Within ML-HSE06, Na2SO3 (P21/c) is found to have an ε∞ of 2.40.
In2LiSiAs2Se3 (P2_1/c) was studied in ML-r2SCAN and r2SCAN+rVV10, where its ε∞ equals 7.57.
Nb3Ta2Li2K3O15 (Pm-3m) was studied in ML-r²SCAN, where its ion-clamped dielectric constant (r²SCAN) equals 5.24.
CdSiP (I2_12_12_1) was studied in ML-HSE06, where its ε∞ equals 11.1.